Compound, Case, Functional, Heat of solution ΔH_sol from the pure element [eV]
Au, dilute solid solution of titanium, ML-DFT-r2SCAN, -1.16
Mo, dilute solid solution of niobium, ML-DFT-r2SCAN, -0.48